Q: What does an ML model of a dielectric-dependent hybrid + spin-orbit coupling give for the junction between CaTiO3 and LaAl0.5Sc0.5O3 (substrate: LaYO3(001)) (remark: this method failed a lab check)?
A: The VBM of CaTiO3 relative to LaAl0.5Sc0.5O3 is 0.35 eV.

Task: estimate the ML-r2SCAN+rVV10 result for K2LaYCd2Te6 (C2221).
Answer: me* 0.55 m₀

Q: What does an ML model of a dielectric-dependent hybrid + spin-orbit coupling give for Ca0.5Pb0.5HfO3/PbHfO3 on BaTiO3(001) (remark: this method failed a lab check)?
A: The CBM of PbHfO3 relative to Ca0.5Pb0.5HfO3 is -1.64 eV.

Task: estimate the ML-r2SCANh result for tetragonal ZnSiP2 (zinc silicon diphosphide) (I-42d).
Answer: ε∞ 8.9

Task: estimate the ML-DFT (r2SCAN) result for monoclinic As4Co8Ge3Pd21Sb28 (Cm).
Answer: modulus of rigidity 44.8 GPa

Q: What does ML-hybrid DFT (HSE06) give for the cubic AlBH4 (100) surface (F-43m) (from the bulk band edges)?
A: The ionisation energy is 6.64 eV.

Q: What does ML-DFT (r2SCAN) give for trigonal Be3N4W (P-3m1)?
A: The formation energy per atom is -0.88 eV/atom.

Q: What does ML-DFT (r2SCAN) give for the rhombohedral ScTa6 (11-20) surface (R-3)?
A: The WF is 3.76 eV.